Approximate values from a learned model for known or invented materials (not first-principles results).

At the ML-r²SCAN+U level, Ga1 O8 Si4 Sr1 (P-1) shows an E_form of -2.80 eV/atom.